Output of a DFT surrogate (not calculations)

NbSe [P63/mmc] / ML-r2SCAN meta-GGA / ρ(300 K): 46.1 μΩ cm